These calculated values have been blurred a little, so none is exact.

Checked the approximate r²SCAN+rVV10 with HSE06 band edges electron barrier from the lower sheet into the upper for a GaSe/MoTeS heterobilayer and got about 1.3 eV.
For the electron barrier from the lower sheet into the upper for a CH/AlOCl heterobilayer, the approximate r²SCAN+rVV10 with HSE06 band edges value is about 0.6 eV.
The approximate r²SCAN+rVV10 with HSE06 band edges electron barrier from the lower sheet into the upper for BN on BiOCl is about 3.4 eV.
For a system consisting of Sb2Te3 on WSi2N4, the approximate r²SCAN+rVV10 with HSE06 band edges electron barrier from the lower sheet into the upper is -1.2 eV.
Within the approximate r²SCAN+rVV10 with HSE06 band edges approximation, the electron barrier from the lower sheet into the upper for a MoTeS/Mo0.75W0.25Te2 heterobilayer takes the value -0.54 eV.
Approximate r²SCAN+rVV10 with HSE06 band edges | a MgI2/WSe2 heterobilayer | electron barrier from the lower sheet into the upper | 1.14 eV
For a system consisting of a CdPSe3/WSe2 heterobilayer, the approximate r²SCAN+rVV10 with HSE06 band edges electron barrier from the lower sheet into the upper is -0.70 eV.
When a Mo0.5W0.5Te2/PtTeSe heterobilayer is treated with approximate r²SCAN+rVV10 with HSE06 band edges, the electron barrier from the lower sheet into the upper is about 0.79 eV.
